Machine-learning estimates, not calculations

{"compound": "anatase TiO₂", "system": "Be at the Ti position next to Se at the O position", "method": "estimated HSE", "E_bind (> 0 is attractive) for neutral defects [eV]": 3.11}
{"compound": "2H-WSe₂", "system": "C at the Se position next to Sc at the W position", "method": "ML-HSE", "E_bind (> 0 is attractive) for (C_Se–Sc_W)⁻¹ formed from C_Se⁰ + Sc_W⁻¹ [eV]": 0.5}
{"compound": "Si", "system": "interstitial Nb (Nbᵢ) diffusion, q=+2", "method": "ML-predicted r²SCAN", "migration barrier [eV]": 2.15}
{"compound": "WS2", "space_group": "P63/mmc", "system": "Ca migration by the interstitial mechanism, bulk 2H, charge +2", "method": "ML-r²SCAN", "migration barrier [eV]": 1.4}